gallium oxide (space group No. 167), V_O; ML-DD-RSH-CAM (remark: further charges may be stable); (1+/0) donor level above the valence band: 4.33 eV
Al2GeSe (space group I-42d), Si on Al's site; ML-r2SCAN with HSE06 band edges (remark: further charges may be stable); (1+/0) donor level above the valence band: 1.56 eV